These calculated values have been blurred a little, so none is exact

approximate HSE predicts that a complex of a fluorine interstitial and a boron-for-carbon substitution in 4H-SiC (remark: B_C–F_i(+4) may not be converged) has an E<sub>bind</sub> ((B<sub>C</sub>–F<sub>i</sub>) (q = +4) formed from B<sub>C</sub> (q = +1) + F<sub>i</sub> (q = +1) + 2 h⁺, energy released on pairing) of 2.49 eV.
approximate HSE gives a complex of an yttrium-for-hafnium substitution and a lanthanum-for-hafnium substitution in hafnium oxide HfO<sub>2</sub> (No. 29) an E<sub>bind</sub> ((La<sub>Hf</sub>–Y<sub>Hf</sub>) (q = -2) formed from La<sub>Hf</sub> (q = -1) + Y<sub>Hf</sub> (q = -1), energy released on pairing) of 0.13 eV.
approximate HSE gives Al on Ga's site next to C on Ga's site in wurtzite GaN (P63mc) an E<sub>bind</sub> (neutral defects, energy released on pairing) of -0.22 eV.
approximate HSE predicts that a complex of a chlorine-for-oxygen substitution and a chlorine-for-oxygen substitution in alpha-Al<sub>2</sub>O<sub>3</sub> (remark: at or just beyond a band edge in HSE06) has a (0/−) level relative to the valence band maximum of 8.35 eV.
approximate HSE gives a complex of selenium at a substitutional site and selenium at a substitutional site in Si-I a (+/0) level relative to the valence band maximum of 1.05 eV.